Estimates, from a fitted model

Columns: ML-estimated static relative permittivity; ML-estimated melting point [K]; ML-estimated thermal conductivity k [W/(cm K)]
BaCa(MoO4)2, 9.8, 1700, 0.0304
BeSiP2, 10.2, 2000, 0.65
Ca3LaTa3Pt3O18, 21.4, 1800, 0.0219
TbMgAsO, 18.9, 2000, 0.0403
Hf0.9Y0.1O1.943, 23.7, 2500, 0.0316
NaSbO(OH)4, 7.6, 770, 0.0182
Ba3SnF8, 12.2, 1200, 0.0120
TmCu2CrO5, 14.3, 1800, 0.0276
Na3InO3 (C2/m, no. 12), 8.3, 1300, 0.0394
Mn2Nb4O15Sr3, 24.4, 1700, 0.0158
erbium aluminate, 15.6, 2200, 0.067
Sn3As4, 31.5, 740, 0.125
KAs2O5, 8.8, 1000, 0.0297
NbTiErO6, 25.5, 2000, 0.0216
TiCu9SnB6O22, 9.0, 1400, 0.0266
LuFeP9Ir3O30, 6.5, 1300, 0.0378